Estimated by a model fitted to DFT

* monoclinic HfO2 [P21/c], Na on Hf's site next to interstitial Cr: ML-HSE06 association energy (Na_{Hf}′ + Cr_{i}^•••• → (Na_{Hf}–Cr_{i})^•••, isolated defects minus complex) 2.14 eV
* monoclinic ordered Hf0.5Zr0.5O2 [Pc], Lu_{Hf}–V_{Hf}, an ordered alloy: ML-HSE06 association energy (neutral pair from neutral constituents, isolated defects minus complex) 0.81 eV
* cubic Sc2O3 [Ia-3], F_{O}–Cu_{i}: estimated HSE06 association energy (Fermi energy at the conduction band edge, isolated defects minus complex) 0.96 eV
* wurtzite GaN [P63mc], Nb_{Ga}–Sn_{Ga}: estimated HSE06 association energy (Nb_{Ga}^•• + Sn_{Ga}^• → (Nb_{Ga}–Sn_{Ga})^•••, isolated defects minus complex) -0.86 eV
* beta-Si3N4 [P63/m], Ge on Si's site next to Zr on Si's site: surrogate HSE06 association energy (Ge_{Si}′′ + Zr_{Si}^× → (Ge_{Si}–Zr_{Si})′′, isolated defects minus complex) 0.65 eV
* alpha-Al2O3 [R-3c], Ca_{Al}–Fe_{Al}: ML-predicted HSE06 association energy (Ca_{Al}′ + Fe_{Al}′ → (Ca_{Al}–Fe_{Al})′′, isolated defects minus complex) -0.31 eV
* quartz-type GeO2, Na_{Ge}–Si_{Ge}: estimated HSE06 association energy (Na_{Ge}′ + Si_{Ge}^× → (Na_{Ge}–Si_{Ge})′, isolated defects minus complex) 0.56 eV
* tetragonal SrTiO3 [I4/mcm], Cu on Ti's site next to Si on Sr's site: surrogate HSE06 association energy (Cu_{Ti}′ + Si_{Sr}^•• → (Cu_{Ti}–Si_{Sr})^•, isolated defects minus complex) 0.59 eV
* Ge-I, Te_{Ge}–Te_{Ge}: ML-predicted HSE06 association energy (Te_{Ge}^•• + Te_{Ge}^•• + 2 e⁻ → (Te_{Ge}–Te_{Ge})^••, isolated defects minus complex) -0.13 eV
* CuAu-I ordered In0.5Ga0.5As, Mo_{In}–V_{As}, an ordered alloy: ML-estimated HSE06 association energy (Mo_{In}^× + V_{As}^• → (Mo_{In}–V_{As})^•, isolated defects minus complex) 0.31 eV
* monoclinic Ga2O3, Sc_{Ga}–Cl_{i}: estimated HSE06 association energy (Sc_{Ga}^× + Cl_{i}′ → (Sc_{Ga}–Cl_{i})′, isolated defects minus complex) 0.58 eV
* α-quartz SiO2, C_{O}–I_{O}: ML-HSE06 association energy (C_{O}^• + I_{O}^• → (C_{O}–I_{O})^••, isolated defects minus complex) 1.01 eV
* wurtzite AlN [P63mc], Ca on Al's site next to interstitial Cr: estimated HSE06 association energy (Ca_{Al}^× + Cr_{i}^••• → (Ca_{Al}–Cr_{i})^•••, isolated defects minus complex) 1.16 eV
* α-SnO, C_{O}–V_{O}: surrogate HSE06 association energy (C_{O}^× + V_{O}^× → (C_{O}–V_{O})^×, isolated defects minus complex) 0.55 eV
* m-ZrO2, As_{O}–Li_{i}: estimated HSE06 association energy (As_{O}′ + Li_{i}^• → (As_{O}–Li_{i})^×, isolated defects minus complex) 0.5 eV
* hexagonal La2O3, Al_{La}–Li_{La}: estimated HSE06 association energy (Fermi energy at the conduction band edge, isolated defects minus complex) -0.24 eV
* B4 ZnO, F_{O}–Zn_{i}: ML-HSE06 association energy (neutral pair from neutral constituents, isolated defects minus complex) -0.36 eV
* cubic Y2O3 [Ia-3], Te on O's site next to interstitial Li: estimated HSE06 association energy (neutral pair from neutral constituents, isolated defects minus complex) 0.47 eV
* 4H-SiC [P63mc], As on C's site next to Ga on Si's site: ML-HSE06 association energy (Fermi energy at the valence band edge, isolated defects minus complex) 0.34 eV
* monoclinic ZnGaInO4 [P2/m], Fe_{Zn}–Te_{O}, an ordered alloy: surrogate HSE06 association energy (neutral pair from neutral constituents, isolated defects minus complex) 0.32 eV
* 2H-WSe2 [P63/mmc], F_{Se}–Ti_{W}: estimated HSE06 association energy (neutral pair from neutral constituents, isolated defects minus complex) 1.92 eV
* diamond cubic Si [Fd-3m], Pd_{Si}–Te_{Si}: ML-estimated HSE06 association energy (Fermi energy at mid-gap, isolated defects minus complex) 1.17 eV
* anatase (TiO2), I_{O}–Cu_{i}: ML-predicted HSE06 association energy (Fermi level at the host's own trapped hole's level, isolated defects minus complex) -1.06 eV
* zinc-blende InP [F-43m], interstitial Co next to interstitial Co: surrogate HSE06 association energy (Co_{i}^• + Co_{i}^• → (Co_{i}–Co_{i})^••, isolated defects minus complex) -0.14 eV